{"formula": "Sr2Mg2OSe2F2", "sg": "I4/mmm", "case": "Sr migration by the interstitial mechanism, charge: 2, path: the easiest", "xc": "ML-HSE06 on a learned potential's paths", "migration barrier [eV]": 0.84}
{"formula": "Zn2Si2As3P", "sg": "No. 5", "case": "europium-for-zinc substitution (Eu_{Zn})", "xc": "ML-r2SCAN with HSE06 band edges", "remark": "further charges may be stable", "transition level above valence band (+1/0) [eV]": 0.47}